Neural-network predictions for known or invented materials

We ran ML-r2SCAN on NbV on a SiO2 substrate (remark: a learned potential made the glass) and found that its work of separation W_sep without relaxation is 2.38 J m-2.
When Mg2FePN4 (Pmn21, no. 31) is calculated with ML-r2SCAN (remark: without LO-TO splitting), the highest Γ-point phonon frequency is 964 cm^-1.